According to ML-HSE06, Sr₄MgRu₃O₁₂ in Im3̄m, cubic has a predicted energy band gap of 0.5 eV.
At the ML-HSE06 level, RbGaSiTe₂S₂ in P1, triclinic shows a predicted energy band gap of 2.8 eV.
At the ML-evGW0 level, V₂SiO₄ in I4̄m2, tetragonal shows a predicted energy band gap of 3.0 eV.
At the ML-HSE06 level, Sr₂Sc₁₂Cu₄₉Sn₅ in R3m, rhombohedral shows a predicted energy band gap of 0.0 eV.